Estimated by a model fitted to DFT

| Formula | Method | Interface separation energy [J/m²] |
|---|---|---|
| fcc Ag(110)/cubic SrHg(111) | ML-predicted r²SCAN+rVV10 | 1.6 |